# Neural-network predictions (not first-principles results)

- orthorhombic LaSr3H9 (space group Pmma): ML-r2SCAN with spin–orbit coupling r2SCAN gap with the coupling 2.43 eV
- PdPtCu (space group Imm2): ML-r2SCAN meta-GGA (remark: probably metallic, and in good metals electrons carry most of the heat) minimum lattice thermal conductivity 0.829 W/(m K)
- orthorhombic CuAgO (space group Cmme): ML-r2SCAN meta-GGA cohesive energy 3.55 eV/atom
- tetragonal RhV2Ti2 (space group I4/mmm): ML-r2SCAN meta-GGA interband ε2 (3 eV) 18.7
- monoclinic C10H4Cl4N2S2 (space group C2/c): ML-r2SCAN+rVV10 predicted least direct gap 2.94 eV
- monoclinic ZnAg3 (space group C2/m): ML-r2SCAN meta-GGA lowest plasma frequency 8.09 eV
- WNiP2 (space group P63/mmc): ML-r2SCAN meta-GGA interband ε2 (5 eV) 13.5
- monoclinic VTi3O4 (space group P2/m): ML-r2SCAN meta-GGA resistivity times mean free path along worst axis 73 ×10⁻¹⁶ Ω m²
- tetragonal IrMgGe (space group P4/nmm): ML-r2SCAN meta-GGA interband ε2 (5 eV) 9.2
- orthorhombic FeMnSiSe4 (space group Pnma): ML-r2SCAN+U electron mass (along c) 2.54 m_e
- orthorhombic MoRbO2F3 (space group Imma): ML-HSE06 hybrid DFT predicted least direct gap 5.22 eV
- SrO(100) covered by MoN(10-10), fit 2: ML-r2SCAN+rVV10 interface dipole 2.85 eV